triclinic ordered Rb0.25Na0.75EuO2 [P-1, #2] by ML-r2SCAN+U and HSE06 → refractive index (RI) 1.85
rhombohedral NdKS2 [R-3m, #166] by ML-r2SCAN and r2SCAN+rVV10 → refractive index (RI) 2.14
MgHgGa4S8 [P-4] by ML-r2SCANh, of the electrons alone, at long wavelengths → refractive index (RI) 2.28
tetragonal MgNaBiF6 [P4_2nm, #102] by ML-r2SCAN → refractive index (RI) 1.509